# Output of a DFT surrogate for materials that may not exist (not simulated directly)

ML-r²SCAN gives Sr3Ga9Ge4 in P-1 a predicted band gap of 0.00 eV.
ML-r²SCAN gives Sn2Ga2Y in P4/mmm an energy of formation of -0.25 eV per atom.